{"compound": "triclinic Au14Ca19V3Zn2", "space_group": "P1", "method": "ML-r2SCAN meta-GGA", "G [GPa]": 20}
{"compound": "Li2MgScPtRh", "space_group": "Cmcm", "method": "ML-r2SCAN meta-GGA", "G [GPa]": 34}
{"compound": "monoclinic Ge3Mn3Sn2", "space_group": "P2/m", "method": "ML-DFT (PBEsol)", "G [GPa]": 66}
{"compound": "In4Si", "space_group": "R-3m", "method": "ML-DFT-LDA", "G [GPa]": 12}
{"compound": "Be2N", "space_group": "P-31m", "method": "ML-r2SCAN meta-GGA", "G [GPa]": 143}
{"compound": "SnNbSe4", "space_group": "Pnnm", "method": "ML-r2SCAN+rVV10", "G [GPa]": 19}
{"compound": "cubic caesium molybdate (Cs2MoO4)", "space_group": "Fd-3m", "method": "ML-DFT (PBEsol)", "G [GPa]": 10}
{"compound": "trigonal Al2MgO6Sn", "space_group": "P3", "method": "ML-r2SCAN meta-GGA", "G [GPa]": 114}
{"compound": "orthorhombic Ni4Pd", "space_group": "Immm", "method": "ML-r2SCAN+rVV10", "G [GPa]": 92}
{"compound": "rhombohedral strontium nitride hydride (Sr2NH)", "space_group": "R-3m", "method": "ML-r2SCAN meta-GGA", "G [GPa]": 31}
{"compound": "orthorhombic In3Pt2TiZr2", "space_group": "Amm2", "method": "ML-r2SCAN meta-GGA", "G [GPa]": 59}
{"compound": "LaCu4P3", "space_group": "P4/mmm", "method": "ML-r2SCAN+rVV10", "G [GPa]": 55}